compound & symmetry & functional & remark & result \\
\hline
monoclinic MgLi$_6$Te$_4$ & Cm & ML-DFT (r2SCAN) & - & E$_{form}$ -1.14 eV per atom \\
tetragonal Ga$_2$Ni$_2$Ca(112) surface & P4/nmm & ML-r2SCAN+rVV10 & - & workfunction 3.89 eV \\
amorphous Ge12Si8Se70Te10 & - & ML-r2SCAN with HSE06's shift & a learned potential made the glass; this method failed a lab check & predicted E$_g$ (Tauc) 1.46 eV \\
MgI$_2$(0001) [P$\bar{3}$m1]/GaN(10$\bar{1}$0) [P6$_3$mc] stack & - & ML-r2SCAN+rVV10 & this method failed a lab check & ideal work of separation (W$_{sep}$) 0.31 J/m^2 \\
rhombohedral Tc$_4$Co(01$\bar{1}$2) surface & R$\bar{3}$m & ML-DFT (r2SCAN) & - & workfunction 4.53 eV \\
hexagonal Al$_3$AuMg$_3$Ge$_2$(10$\bar{1}$0) surface & P$\bar{6}$2m & ML-DFT (r2SCAN) & - & workfunction 3.65 eV \\
trigonal SnZr$_6$K$_2$ & P$\bar{3}$m1 & ML-DFT (r2SCAN) & - & K$_0$ 31.6 GPa \\
C13H13NO & P-1 & an ML model of an optimally tuned hybrid with spin-orbit coupling & - & predicted band gap 5.10 eV \\